ML estimates for possibly hypothetical materials (not calculations):

Within ML-DFT (r2SCAN), ZrMgSn (Pnma) is found to have a predicted bandgap of 0.00 eV. Within ML-DFT (r2SCAN), the crystalline AlOs/amorphous HfO2 interface, with 7 interfacial O atoms per nm² (remark: a learned potential made the glass) is found to have a W_sep (unrelaxed) of 3.04 J/m².